## Ca₂BeSO₄F₄ in Amm2
ML-r2SCAN+rVV10 results
electron effective mass: 0.62 mₑ

## non-crystalline Si₂₈.₂₉P₃.₉₅Zn₀.₆₆O₆₇.₁₁
ML-r2SCAN with HSE06's shift results
remark: a learned potential made the glass; this method failed a lab check
estimated Tauc band gap: 7.53 eV

## Bi₄InTa₅Ba₄ in P2/m
ML-DFT-r2SCAN results
estimated electronic band gap: 0.00 eV

## Al₃Pd₄Mg₂ in C2/m
ML-DFT-r2SCAN results
ħω_p: 6.19 eV

## Ir₄KSi₄(110) in P4/mmm
ML-DFT-r2SCAN results
work function: 3.38 eV

## W₂AuTmO₈ in P2/c
ML-DFT-r2SCAN results
K0: 90 GPa

## RbBaSrNb3Se10 in P4/mmm
ML-DFT-r2SCAN results
ΔHf: -1.30 eV/atom

## MgCu₂GeTe₄ in I-42m
ML-r2SCAN+rVV10 results
remark: without LO-TO splitting
ω_max(Γ): 268 cm-1